# ML estimates for possibly hypothetical materials (not first-principles results)

## orthorhombic YScO3(100) covered by cubic FeCo(110)
ML-r2SCAN+rVV10 with HSE06 band edges results
remark: this method failed a lab check
Schottky barrier to the conduction band: 2.46 eV

## cubic ZnAl2O4(111) covered by cubic Al(110)
ML-r2SCAN+rVV10 with HSE06 band edges results
remark: this method failed a lab check
Schottky barrier to the conduction band: 1.72 eV

## hexagonal AlN(10-10) covered by hexagonal YB2(11-20)
ML-r2SCAN+rVV10 with HSE06 band edges results
remark: this method failed a lab check
Schottky barrier to the conduction band: 2.33 eV

## P42/nmc Nb4O5(101) on I-4 BAsO4(100)
ML-r2SCAN+rVV10 with HSE06 band edges results
remark: this method failed a lab check
Schottky barrier to the conduction band: 2.00 eV

## monoclinic MgWO4(010) covered by hexagonal Mg(10-10)
ML-r2SCAN+rVV10 with HSE06 band edges results
remark: this method failed a lab check
Schottky barrier to the conduction band: 0.24 eV

## Pa-3 CoS2(100) on P63mc AlN(11-20), fit 3
ML-r2SCAN+rVV10 with HSE06 band edges results
remark: this method failed a lab check
Schottky barrier to the conduction band: 3.36 eV

## cubic GaN(111)A covered by hexagonal LaGa2(10-12)
ML-r2SCAN+rVV10 with HSE06 band edges results
remark: this method failed a lab check
Schottky barrier to the conduction band: 0.98 eV

## P6/mmm CoSn(10-10) on Fm-3m K2Te(111)
ML-r2SCAN+rVV10 with HSE06 band edges results
remark: this method failed a lab check
Schottky barrier to the conduction band: 0.73 eV

## orthorhombic InVO4(011) covered by orthorhombic TaB(001)
ML-r2SCAN+rVV10 with HSE06 band edges results
remark: this method failed a lab check
Schottky barrier to the conduction band: 0.91 eV

## P6/mmm LaCu2(10-11) on I-42d CuAlSe2(103)
ML-r2SCAN+rVV10 with HSE06 band edges results
remark: this method failed a lab check
Schottky barrier to the conduction band: 0.98 eV

## P-62m TaN(10-10) on P2/c YTaO4(010)
ML-r2SCAN+rVV10 with HSE06 band edges results
remark: this method failed a lab check
Schottky barrier to the conduction band: 1.01 eV

## orthorhombic Cu2HgSiS4(010) covered by hexagonal NbGe2(0001)
ML-r2SCAN+rVV10 with HSE06 band edges results
remark: this method failed a lab check
Schottky barrier to the conduction band: 0.53 eV

## monoclinic BiS2(10-1) covered by TiSi2(010) (Fddd)
ML-r2SCAN+rVV10 with HSE06 band edges results
remark: this method failed a lab check
Schottky barrier to the conduction band: 0.57 eV

## rhombohedral GaF3(01-12) covered by orthorhombic MoGe2(101)
ML-r2SCAN+rVV10 with HSE06 band edges results
remark: this method failed a lab check
Schottky barrier to the conduction band: 1.27 eV

## rhombohedral Al2O3(0001) covered by cubic LuMg(111)
ML-r2SCAN+rVV10 with HSE06 band edges results
remark: this method failed a lab check
Schottky barrier to the conduction band: 2.85 eV

## R-3c Ni3C(10-14) on Cmcm Sr2Ta2O7(010)
ML-r2SCAN+rVV10 with HSE06 band edges results
remark: this method failed a lab check
Schottky barrier to the conduction band: 0.13 eV

## I41md TaP(101) on Pna21 ZnCl2(010)
ML-r2SCAN+rVV10 with HSE06 band edges results
remark: this method failed a lab check
Schottky barrier to the conduction band: 1.70 eV

## hexagonal SrIn2P2(0001) covered by cubic Pt(111)
ML-r2SCAN+rVV10 with HSE06 band edges results
remark: this method failed a lab check
Schottky barrier to the conduction band: 0.99 eV

## trigonal Mg4Nb2O9(0001) covered by cubic YNi2(111)
ML-r2SCAN+rVV10 with HSE06 band edges results
remark: this method failed a lab check
Schottky barrier to the conduction band: 0.40 eV

## orthorhombic YScO3(100) covered by W(110) (Im-3m)
ML-r2SCAN+rVV10 with HSE06 band edges results
remark: this method failed a lab check
Schottky barrier to the conduction band: 2.09 eV

## P42/mnm CoGa3(111) on R-3c CaCO3(10-11)
ML-r2SCAN+rVV10 with HSE06 band edges results
remark: this method failed a lab check
Schottky barrier to the conduction band: 3.38 eV

## hexagonal Si3N4(10-10) covered by hexagonal LaGa2(0001)
ML-r2SCAN+rVV10 with HSE06 band edges results
remark: this method failed a lab check
Schottky barrier to the conduction band: 3.26 eV

## P4/mmm CoPt(001) on I4/mmm Ba2ZrS4(001), fit 2
ML-r2SCAN+rVV10 with HSE06 band edges results
remark: this method failed a lab check
Schottky barrier to the conduction band: -0.76 eV

## orthorhombic CaSnO3(010) covered by tetragonal Ni3P(110)
ML-r2SCAN+rVV10 with HSE06 band edges results
remark: this method failed a lab check
Schottky barrier to the conduction band: 1.33 eV